Machine-learning estimates, not calculations

Calculations on the Ni3Ge(110)/Mo2N(001) interface with surrogate r²SCAN+rVV10 yield a work per unit area to separate the interface into two free surfaces of 3.86 J m-2.
Calculations on the WC(10-10)/Sr3P4(010) interface with surrogate r²SCAN+rVV10 (remark: this method failed a lab check: work of separation) yield a work per unit area to separate the interface into two free surfaces of 1.71 J m-2.
With surrogate r²SCAN+rVV10, we obtain for P-3m1 Nd2O2S(0001) on R-3m RbDyO2(10-11) a work per unit area to separate the interface into two free surfaces of 0.72 J m-2.
Calculations on the BaMgF4(010)/HgF2(111) interface with surrogate r²SCAN+rVV10 yield a work per unit area to separate the interface into two free surfaces of 0.58 J m-2.
With surrogate r²SCAN+rVV10, we obtain for the TaSi2(0001)/GaSb(111)A interface (remark: this method failed a lab check: work of separation) a work per unit area to separate the interface into two free surfaces of 1.56 J m-2.
With surrogate r²SCAN+rVV10, we obtain for the V2AlC(0001)/tetragonal HfO2(100) interface (remark: this method failed a lab check: work of separation) a work per unit area to separate the interface into two free surfaces of 2.39 J m-2.
Calculations on P63/mmc ZrNi3(10-10) on Im-3m Mo(100) with surrogate r²SCAN+rVV10 yield a work per unit area to separate the interface into two free surfaces of 4.66 J m-2.
Calculations on the HfRu(110)/ZnTe(110) interface with surrogate r²SCAN+rVV10 (remark: this method failed a lab check: work of separation) yield a work per unit area to separate the interface into two free surfaces of 1.67 J m-2.
With surrogate r²SCAN+rVV10, we obtain for Fm-3m K2PdCl6(110) on P4/nmm LaOF(100) a work per unit area to separate the interface into two free surfaces of 0.44 J m-2.
Calculations on the Cu(111)/WC(10-10) interface with surrogate r²SCAN+rVV10 yield a work per unit area to separate the interface into two free surfaces of 3.62 J m-2.
With surrogate r²SCAN+rVV10, we obtain for Pm-3m LaSn3(100) on I41md TaP(001) a work per unit area to separate the interface into two free surfaces of 3.68 J m-2.
With surrogate r²SCAN+rVV10, we obtain for the TiSe(10-10)/NiGe(011) interface a work per unit area to separate the interface into two free surfaces of 1.09 J m-2.
With surrogate r²SCAN+rVV10, we obtain for F-43m CuBr(110) on F-43m GaP(100) a work per unit area to separate the interface into two free surfaces of 0.63 J m-2.
Calculations on the BaTe(100)/SiS2(010) interface with surrogate r²SCAN+rVV10 yield a work per unit area to separate the interface into two free surfaces of 0.19 J m-2.
With surrogate r²SCAN+rVV10, we obtain for the RuTe2(110)/HfSe3(001) interface a work per unit area to separate the interface into two free surfaces of 0.36 J m-2.
With surrogate r²SCAN+rVV10, we obtain for Fm-3m TbAs(100) on Pm-3m TiTc(100) a work per unit area to separate the interface into two free surfaces of 2.97 J m-2.
With surrogate r²SCAN+rVV10, we obtain for the ZrGe2(010)/Bi2Al4O9(010) interface (remark: this method failed a lab check: work of separation) a work per unit area to separate the interface into two free surfaces of 1.53 J m-2.
With surrogate r²SCAN+rVV10, we obtain for the Ta2O5(100)/rhombohedral Ga2O3(01-12) interface a work per unit area to separate the interface into two free surfaces of 2.76 J m-2.
With surrogate r²SCAN+rVV10, we obtain for the Nb(110)/InGaSb2(100) [zincblende (110)] interface (remark: this method failed a lab check: work of separation) a work per unit area to separate the interface into two free surfaces of 2.4 J m-2.
With surrogate r²SCAN+rVV10, we obtain for C2/m AlNbO4(20-1) on I4/mmm RbAgO(110) a work per unit area to separate the interface into two free surfaces of 0.93 J m-2.
With surrogate r²SCAN+rVV10, we obtain for the HgIn(11-20)/Pd(111) interface a work per unit area to separate the interface into two free surfaces of 2.85 J m-2.
With surrogate r²SCAN+rVV10, we obtain for Im-3m Ta(110) on Fd-3m LuIr2(111) a work per unit area to separate the interface into two free surfaces of 5.45 J m-2.
Calculations on the Pb(001)/fluorite-type NiSi2(110) interface with surrogate r²SCAN+rVV10 (remark: this method has passed no lab check, and failed one on pairs that react) yield a reversible work per unit area to separate the interface into two free surfaces of 1.12 J m-2.
With surrogate r²SCAN+rVV10, we obtain for P63/mmc Nb2AlC(0001) on P21/c LaVO4(010) (remark: this method failed a lab check: work of separation) a work per unit area to separate the interface into two free surfaces of 2.1 J m-2.
Calculations on the Ag5SbS4(010)/Tb2O2Te(103) interface with surrogate r²SCAN+rVV10 yield a work per unit area to separate the interface into two free surfaces of 0.62 J m-2.
With surrogate r²SCAN+rVV10, we obtain for the Co2FeAl(111)/YGa2(0001) interface a work per unit area to separate the interface into two free surfaces of 4.12 J m-2.
Calculations on the Zr(0001)/Ca4Bi2O(001) interface with surrogate r²SCAN+rVV10 (remark: this method failed a lab check: work of separation) yield a work per unit area to separate the interface into two free surfaces of 1.35 J m-2.
Calculations on the NbTe4(100)/Mo3Ge(110) interface with surrogate r²SCAN+rVV10 yield a work per unit area to separate the interface into two free surfaces of 2.62 J m-2.
Calculations on Pm-3n V3Si(111) on C2/m NbTe2(20-1) with surrogate r²SCAN+rVV10 yield a work per unit area to separate the interface into two free surfaces of 2.36 J m-2.
With surrogate r²SCAN+rVV10, we obtain for AgMg(110) on Mo2C(101) (ζ-Fe2N structure) (remark: this method has passed no lab check, and failed one on pairs that react) a reversible work per unit area to separate the interface into two free surfaces of 2.64 J m-2.
With surrogate r²SCAN+rVV10, we obtain for the Ir(001)/Zr-ended orthorhombic perovskite-type CaZrO3(010) interface (remark: this method failed a lab check: a work of adhesion's change between two substrates) a reversible work per unit area to separate the interface into two free surfaces of 1.84 J m-2.
Calculations on I4/mmm WSi2(001) on P63/mmc Hf(10-11) with surrogate r²SCAN+rVV10 yield a work per unit area to separate the interface into two free surfaces of 4.41 J m-2.